Properties predicted by machine learning for real and hypothetical materials.

| Crystal | Symmetry | Theory | Remark | Result |
|---|---|---|---|---|
| Ti3Mn8P4O25 | P2_1/c, No. 14 | ML-r2SCAN+U | - | ΔE to next CB (same spin) 0.01 eV |
| LaCoF7 | P2_1/c, No. 14 | ML-r2SCAN+U | - | largest local moment 1.04 μB |
| europium orthotantalate | P2/c, No. 13 | ML-r²SCAN | - | elastic modulus c11 255 GPa |
| Cs2SrPa2O7 | I4/mmm, No. 139 | ML-r²SCAN | - | ρ_calc 6.67 g/cc |
| Co0.76Zr0.24 amorphous alloy | - | ML-r²SCAN | a learned potential made the glass | mean bond length ⟨d⟩ 2.676 angstrom |
| CaLaAl3Rh2 | Pbcm | ML-r²SCAN | - | root-mean-square Fermi velocity 3.46 ×10⁵ m/s |
| Sr6Pd2O | P21/c | ML-r²SCAN | - | root-mean-square Fermi velocity 2.98 ×10⁵ m/s |
| orthorhombic SnS(100)/trigonal BaMg2Sb2(0001) heterojunction | - | ML-r2SCAN+rVV10 with HSE06 band edges | - | barrier height for electrons going from the substrate to the film -0.51 eV |
| K3NaAl2Ga2S8 | I-4, No. 82 | ML-r2SCAN+rVV10 | - | estimated change in the smallest direct energy gap per unit volumetric strain -3.04 eV |
| ZnPd6Ti8 | R-3, No. 148 | ML-r²SCAN | - | mean atomic volume 15.9 Å³/atom |
| Zr5Ir | C2/m, No. 12 | ML-r²SCAN | - | smallest intraband plasma frequency 3.33 eV |
| NaSn2LaSe4 | P2/m, No. 10 | ML-r2SCAN + SOC | - | valence-band spin-splitting energy 0.00 meV |